TlPbOF in Pbcm | ML-r2SCAN | TD 140 K
Sr3GeSe4 in Pmn21 | ML-r2SCAN+rVV10 | TD 237 K
Zr9Ni2P4 in P4/mbm | ML-r2SCAN | TD 445 K
Ca5Si2P6 in Cmm2 | ML-r2SCAN | TD 434 K
AuInGa2 in R3m | ML-r2SCAN | TD 150 K
IrIn2Ga in I41/amd | ML-r2SCAN | TD 226 K
K2GeCl6 in Fm-3m | ML-r2SCAN+rVV10 | TD 217 K
Mg2Pt9Si in P4/mmm | ML-r2SCAN | TD 301 K
CaPbMgI6 in P312 | ML-r2SCAN+rVV10 | TD 131 K
Hf4ScCu in P63/mcm | ML-r2SCAN | TD 259 K
Zr2Si3RuGe4 in P-4m2 | ML-r2SCAN | TD 415 K
SrCe2Se4 in I-42d | ML-r2SCAN+rVV10 | TD 258 K
SrAgSCl in P4/nmm | ML-r2SCAN | TD 251 K
CaMg3Cd2S6 in P1 | ML-r2SCAN | TD 278 K
Ti4NiGa in Pc | ML-r2SCAN | TD 409 K
I4VSnSb2 in I4/mcm | ML-r2SCAN | TD 155 K
Sc5Te7 in P3 | ML-r2SCAN+rVV10 | TD 242 K
MgCuAgIn in F-43m | ML-r2SCAN | TD 263 K
C11H18PbO10 in P-1 | ML-r2SCAN+rVV10 | TD 317 K
Sc3SiS2 in Immm | ML-r2SCAN | TD 551 K
H2RhZn in P4/mmm | ML-r2SCAN | TD 433 K
CsP4F13 in I-4 | ML-r2SCAN | TD 152 K
MgRhPt4As in P63/mmc | ML-r2SCAN | TD 280 K
TlB3ON3 in C2/c | ML-r2SCAN | TD 404 K
Zr2Zn in I4/mmm | ML-r2SCAN | TD 310 K
TbPd4Si4 in P42/nmc | ML-r2SCAN | TD 340 K
CoTi4(AsO4)6 in R-3 | ML-r2SCAN+U | TD 493 K
YMg4Pt5 in P4/mmm | ML-r2SCAN | TD 243 K
Ta4NbIn4 in I4/mmm | ML-r2SCAN | TD 278 K
Ag3S2 in Fdd2 | ML-r2SCAN | TD 170 K
ordered Y2Mg0.5Zn1.5Cd in P4/mbm | ML-r2SCAN | TD 272 K
C8H9IO2 in Cmc21 | ML-r2SCAN+rVV10 | TD 224 K